Estimates from a network trained on simulations for materials that may not exist (not calculations).

## tantalum lanthanum oxynitride glass (Ta<sub>0.57</sub>La<sub>0.43</sub>O<sub>1.61</sub>N<sub>0.307</sub>)
ML-r²SCAN results
remark: a learned potential made the glass
static k value: 22.3

## interface of In<sub>0.3125</sub>Al<sub>0.6875</sub>As<sub>0.1875</sub>P<sub>0.8125</sub> with Al<sub>0.9375</sub>Ga<sub>0.0625</sub>As on GaAs<sub>0.0625</sub>P<sub>0.9375</sub>(001)
ML-HSE06 + SOC results
remark: this method failed a lab check
conduction-band offset (Al<sub>0.9375</sub>Ga<sub>0.0625</sub>As minus In<sub>0.3125</sub>Al<sub>0.6875</sub>As<sub>0.1875</sub>P<sub>0.8125</sub>): 0.02 eV